Calculated results with some random noise added

crystal, case, method, remark, charge-conserving binding energy for Mg_Hf(+1) + Sn_Hf(0) → Mg_Hf–Sn_Hf(+1) [eV]
monoclinic HfO2, Mg at a site normally held by Hf directly beside one Sn atom in place of a host Hf atom, approximate HSE06, the host may rearrange around Mg_Hf–Sn_Hf(+1); a lower state of Mg_Hf–Sn_Hf(+1) may be missing; the host may rearrange around Mg_Hf(+1), 0.83